Estimates, from a fitted model

# ML-estimated formation energy [eV/atom]
Re0.5Pr0.5O2, -2.6
K₅O₉ (potassium oxide) (R3̄c, no. 167), -1.0
Cs₃P (cesium phosphide), -0.39
Fe₂RuSe₄ (iron ruthenium selenide), -0.38
MgNaCl₃ (magnesium sodium chloride) (P6₃/mmc, no. 194), -2.2
BF (P4₂/ncm, no. 138), -1.8
Ba₂RhF₇ (barium rhodium fluoride), -3.3
NaPrSe₂ (sodium praseodymium selenide), -1.9
Ni7W6, -0.06
Zn₃Se₄ (zinc selenide), -0.67
SF₅ (Pbcm, no. 57), -1.8
EuNaF₄ (europium sodium fluoride), -3.8
Cl2O2, -0.15
Sc₂CdO₄ (scandium cadmium oxide), -3.2
Al₂CoSe₄ (aluminum cobalt selenide), -0.9
PrSeCl, -2.4
Cu₂S₅ (copper sulfide), -0.11
YIrO₃ (yttrium iridium oxide) (Pnma, no. 62), -2.4
YbPd₂ intermetallic, -0.8
Pcc2 Ca4Al6TeO16, -3.2
Mg₃CrO₆ (magnesium chromium oxide), -2.5
V3PdB3, -0.67
Zn₂SiBr₈, -1.1
NdMn, -0.04
K4Cr3O11, -2.0
Sr₂B₃ (strontium boride), -0.26
CoSiRh, -0.60
Sr3Si4, -0.47
Sb₂Te₂.₅₃Se₀.₄₇, -0.15
AlSi, 0.00
ZnH₆SeO₇, -1.1
SbSe₂ (Pna2₁, no. 33), -0.20